According to ML-DFT-r2SCAN, Au4Cu (space group Immm, #71) has a reflectance (450 nm) of 48.2 %. At the ML-DFT-r2SCAN level, BaNbCo3Si4 (space group R-3m, #166) shows a longitudinal sound speed of 5.89 km/s. At the ML-r2SCAN+rVV10 level, Mn4In2Si5Rh2 (space group Pnma, #62) shows a density of 6.93 g/cm³. At the ML-DFT-r2SCAN level, Li2CuTaS4 (space group P-42m, #111) shows a distance to the next conduction band of 0.21 eV. According to ML-DFT-r2SCAN, Ba2CaPd3O6 (space group Fmmm, #69) has a vibrational free energy (298 K) of 12 meV/atom. At the ML-r2SCAN+rVV10 level, ZnMo6Nb6 (space group C2/m, #12) shows a permittivity at 633 nm (ε2) of 29.1. According to ML-r2SCAN+U, MnNbP2O6 (space group P-6c2, #188) has a distance to the next valence band of its spin of 0.033 eV. According to ML-r2SCAN+rVV10, Ag2ZnGeSe2S2 (space group C2) has a vibrational free energy (100 K) of 22.4 meV/atom. According to ML-r2SCAN+rVV10, K2V9O23 (space group Cmc21) (at 300 K) has a lattice thermal conductivity of 1.00 W/(m K). At the ML-DFT-r2SCAN level, Zr4C2AsS (space group P-6m2, #187) shows an interband ε2 (2 eV) of 13.8. According to ML-DFT-r2SCAN, strontium hexafluorozirconate (SrZrF6) (space group P2_1/c, #14) (temp. 300 K) has a lattice thermal conductivity in 100 nm grains of 1.03 W/(m K). At the ML-DFT-HSE06 level, MgSb2Te4 (space group Cmcm, #63) shows an estimated least direct gap with spin-orbit coupling of 0.50 eV.